Q: What does ML-DFT (r2SCAN) give for the a-SiO₂/a-HfO₂ interface with Bi–W oxide interlayer (cation ratio 50:50) (remark: a learned potential made the glass; this method failed a lab check; the HfO2 is largely crystalline)?
A: The ΔVT is -0.48 V.

Task: estimate the ML-DFT (r2SCAN) result for the a-SiO₂/a-HfO₂ interface with Ti–Dy oxide interlayer (cation ratio 75:25) (remark: a learned potential made the glass; this method failed a lab check; the HfO2 is largely crystalline).
Answer: ΔVT -0.12 V

Task: estimate the ML-DFT (r2SCAN) result for a-SiO₂/(Al,V)Ox/a-HfO₂ (interlayer with Al:V = 50:50 and 3.6×10¹⁴ cations cm⁻²) (remark: a learned potential made the glass; this method failed a lab check; the HfO2 is largely crystalline).
Answer: ΔVT 0.03 V

Q: What does ML-DFT (r2SCAN) give for a-SiO₂/a-HfO₂ (Sr oxide layer) (remark: a learned potential made the glass; this method failed a lab check; the HfO2 is largely crystalline)?
A: The ΔVT is -1.15 V.

Task: estimate the ML-DFT (r2SCAN) result for amorphous SiO2/HfO2 with an oxide layer of Nb, at 3.6×10¹⁴ cations/cm² (remark: a learned potential made the glass; this method failed a lab check; the HfO2 is largely crystalline).
Answer: ΔVT -0.24 V

Q: What does ML-DFT (r2SCAN) give for the a-SiO₂/a-HfO₂ interface with Mg–Pb oxide interlayer (cation ratio 75:25) (remark: a learned potential made the glass; this method failed a lab check; the HfO2 is largely crystalline)?
A: The ΔVT is -0.55 V.

Q: What does ML-DFT (r2SCAN) give for amorphous SiO2/HfO2 with an oxide layer of 50% Ba and 50% Sn (remark: a learned potential made the glass; this method failed a lab check; the HfO2 is largely crystalline)?
A: The ΔVT is -0.80 V.

Q: What does ML-DFT (r2SCAN) give for the a-SiO₂/a-HfO₂ interface with Li–Sc oxide interlayer (cation ratio 50:50) (remark: a learned potential made the glass; this method failed a lab check; the HfO2 is largely crystalline)?
A: The ΔVT is -0.59 V.

Task: estimate the ML-DFT (r2SCAN) result for the a-SiO₂/a-HfO₂ interface with Lu–Ac oxide interlayer (cation ratio 75:25) (remark: a learned potential made the glass; this method failed a lab check; the HfO2 is largely crystalline).
Answer: ΔVT -0.33 V

Q: What does ML-DFT (r2SCAN) give for the a-SiO₂/a-HfO₂ interface with Bi–Ag oxide interlayer (cation ratio 75:25) (remark: a learned potential made the glass; this method failed a lab check; the HfO2 is largely crystalline)?
A: The ΔVT is -0.84 V.

Task: estimate the ML-DFT (r2SCAN) result for amorphous SiO2/HfO2 with an oxide layer of 75% Te and 25% Sr (remark: a learned potential made the glass; this method failed a lab check; the HfO2 is largely crystalline).
Answer: ΔVT -0.89 V

Q: What does ML-DFT (r2SCAN) give for the a-SiO₂/a-HfO₂ interface with Ag–Zr oxide interlayer (cation ratio 50:50) (remark: a learned potential made the glass; this method failed a lab check; the HfO2 is largely crystalline)?
A: The ΔVT is -0.68 V.

Task: estimate the ML-DFT (r2SCAN) result for the a-SiO₂/a-HfO₂ interface with Po–Tc oxide interlayer (cation ratio 50:50) (remark: a learned potential made the glass; this method failed a lab check; the HfO2 is largely crystalline).
Answer: ΔVT -0.63 V

Q: What does ML-DFT (r2SCAN) give for the a-SiO₂/a-HfO₂ interface with Mg–Zr oxide interlayer (cation ratio 50:50) (remark: a learned potential made the glass; this method failed a lab check; the HfO2 is largely crystalline)?
A: The ΔVT is -0.19 V.

Task: estimate the ML-DFT (r2SCAN) result for the a-SiO₂/a-HfO₂ interface with Ag–Ge oxide interlayer (cation ratio 50:50) (remark: a learned potential made the glass; this method failed a lab check; the HfO2 is largely crystalline).
Answer: ΔVT -0.71 V

Q: What does ML-DFT (r2SCAN) give for the a-SiO₂/a-HfO₂ interface with Nb–Ce oxide interlayer (cation ratio 75:25) (remark: a learned potential made the glass; this method failed a lab check; the HfO2 is largely crystalline)?
A: The ΔVT is -0.38 V.

Q: What does ML-DFT (r2SCAN) give for the a-SiO₂/a-HfO₂ interface with Gd–Ce oxide interlayer (cation ratio 75:25) (remark: a learned potential made the glass; this method failed a lab check; the HfO2 is largely crystalline)?
A: The ΔVT is -0.48 V.

Task: estimate the ML-DFT (r2SCAN) result for the a-SiO₂/a-HfO₂ interface with Nb–Po oxide interlayer (cation ratio 50:50) (remark: a learned potential made the glass; this method failed a lab check; the HfO2 is largely crystalline).
Answer: ΔVT -0.78 V

Q: What does ML-DFT (r2SCAN) give for the a-SiO₂/a-HfO₂ interface with C–Lu oxide interlayer (cation ratio 75:25) (remark: a learned potential made the glass; this method failed a lab check; the HfO2 is largely crystalline)?
A: The ΔVT is -0.46 V.

Q: What does ML-DFT (r2SCAN) give for the a-SiO₂/a-HfO₂ interface with Y–B oxide interlayer (cation ratio 75:25) (remark: a learned potential made the glass; this method failed a lab check; the HfO2 is largely crystalline)?
A: The ΔVT is -0.31 V.

Task: estimate the ML-DFT (r2SCAN) result for the a-SiO₂/a-HfO₂ interface with Be–B oxide interlayer (cation ratio 75:25) (remark: a learned potential made the glass; this method failed a lab check; the HfO2 is largely crystalline).
Answer: ΔVT 0.08 V

Q: What does ML-DFT (r2SCAN) give for a-SiO₂/(Pm,Y)Ox/a-HfO₂ (interlayer with Pm:Y = 50:50 and 3.6×10¹⁴ cations cm⁻²) (remark: a learned potential made the glass; this method failed a lab check; the HfO2 is largely crystalline)?
A: The ΔVT is -0.48 V.

Q: What does ML-DFT (r2SCAN) give for a-SiO₂/(Ba,Tm)Ox/a-HfO₂ (interlayer with Ba:Tm = 50:50 and 10.9×10¹⁴ cations cm⁻²) (remark: a learned potential made the glass; this method failed a lab check; the HfO2 is largely crystalline)?
A: The ΔVT is -0.89 V.

Task: estimate the ML-DFT (r2SCAN) result for amorphous SiO2/HfO2 with an oxide layer of 50% Al and 50% Tm, at 10.9×10¹⁴ cations/cm² (remark: a learned potential made the glass; this method failed a lab check; the HfO2 is largely crystalline).
Answer: ΔVT -0.09 V